| Compound | Space group | Theory | n_o(589 nm) |
|---|---|---|---|
| CaSrAg2As2 | P-3m1 | ML-r2SCAN+rVV10 shifted to the HSE06 gap | 4.24 |
| tetragonal barium tungsten oxide Ba2WO5 | I4mm | ML-r2SCAN shifted to the HSE06 gap | 1.96 |
| trigonal rubidium manganese ruthenium hydride Rb2MnRuH6 | P-3m1 | ML-r2SCAN shifted to the HSE06 gap | 1.86 |
| tetragonal silver gallium sulfide AgGa5S8 | P-42m | ML-r2SCAN+rVV10 shifted to the HSE06 gap | 2.46 |
| CaSn4GeI12 | P-3m1 | ML-r2SCAN+rVV10 shifted to the HSE06 gap | 2.88 |
| tetragonal potassium magnesium cobalt fluoride K3MgCo2F9 | P4/mmm | ML-r2SCAN+U shifted to the HSE06 gap | 1.47 |
| trigonal potassium rubidium iridium chloride KRbIrCl6 | P-31c | ML-r2SCAN+rVV10 shifted to the HSE06 gap | 1.73 |
| tetragonal gallium molybdenum oxide GaMoO4 | I41md | ML-r2SCAN+U shifted to the HSE06 gap | 2.52 |
| PbFCl-type NdSF | - | ML-r2SCAN shifted to the HSE06 gap | 2.50 |
| K3AlO3 | P63/m | ML-r2SCAN+U shifted to the HSE06 gap | 1.60 |
| tetragonal yttrium protactinium hafnium oxide YPaHf2O8 | I-4m2 | ML-r2SCAN shifted to the HSE06 gap + spin-orbit coupling | 2.13 |
| rhombohedral Ga2RaSb2O7 | R32 | ML-r2SCAN shifted to the HSE06 gap | 1.91 |
| KTaOS | P63mc | ML-r2SCAN shifted to the HSE06 gap | 4.11 |
| tetragonal mercury indium selenide HgIn2Se4 | I-42m | ML-r2SCAN+rVV10 shifted to the HSE06 gap | 3.05 |
| Ag3Cl2F | I4/mmm | ML-r2SCAN shifted to the HSE06 gap | 2.05 |
| trigonal potassium manganese iron hydride K2MnFeH6 | P-3m1 | ML-r2SCAN shifted to the HSE06 gap | 1.88 |